Learned estimates of DFT results for real and hypothetical materials

According to ML-DFT-r2SCAN, the (0001) facet of Ca3GeN3 (space group R-3) (from the bulk band edges) has an ionization energy of 2.2 eV.